These calculated values have been blurred a little, so none is exact.

Next is Ge in place of Al or Ga at the interface of AlAs on GaAs(001) (1.56×10¹⁴ per cm²), where approximate DFT (r2SCAN) puts the segregation energy (from the interior of AlAs) at -0.02 eV.
For the top of the highest hop in which the guest moves for diffusion of the In_Zn-V_Zn complex in zinc telluride (1- charge state), the approximate DFT (r2SCAN) value is about 1.02 eV.
Question: For a vacancy of O next to interstitial H in cubic Sc2O3 (Ia-3) (remark: the atom fills the vacancy), what is the binding energy (positive if they attract) (between neutral defects) in approximate hybrid DFT (HSE06)? Answer: 3.70 eV.
Entry for the P_Si-F_O complex in zircon (ZrSiO4) (remark: some electrons of F_O–P_Si(-4) may be the host's own; the host may rearrange around F_O(-1); some electrons of P_Si(-3) may be the host's own): approximate PBE0 binding energy (positive if they attract) (F_O(-1) + P_Si(-3) → F_O–P_Si(-4)) = about 1.41 eV.
Entry for Fm-3m NaF(100) on Amm2 BaTiO3(100): approximate r²SCAN+rVV10 with HSE06 band edges conduction offset (film less substrate) = about 2.98 eV.
With approximate DFT (r2SCAN), the upper bound on the migration barrier (in all three dimensions) for interstitial Si (Si_i) diffusion in gallium oxide (C2/m, No. 12, β-phase, 4+ charge state) (remark: In r2SCAN a form with the displaced host atom further from the guest, or the host further rearranged, lies up to 0.2 eV below the lowest compact form) is about 2.58 eV.
For the interface of Al0.875Ga0.125As0.5P0.5 with In0.25Al0.4375Ga0.3125As (substrate: GaAs(001)), the hole barrier from the first layer into the second expected from approximate HSE06 + SOC is -0.53 eV.
At the approximate hybrid DFT (HSE06) level, the binding energy (positive if they attract) (Fermi level at the valence band's top) for the V_Si-V_N complex in beta-silicon nitride (remark: v_Si can rearrange into a lower defect) is about 2.5 eV.
According to approximate DFT (r2SCAN), the upper bound on the migration barrier (in all three dimensions) for Li migration by the interstitial mechanism in AlN (P63mc, wurtzite, charge +1) equals about 1.57 eV.
Next is Al on top of CdSe (0001) (remark: this method failed a lab check: a barrier's change between two contacts on one III–V crystal; this method failed a lab check: a barrier's change between two nitrides or other such compounds on Si or Ge), where approximate r²SCAN with HSE06 band edges puts the electron barrier at -0.01 eV.
The approximate hybrid DFT (HSE06) binding energy (positive if they attract) (between neutral defects) for the N_O-La_Zr complex in monoclinic zirconia is 2.0 eV.
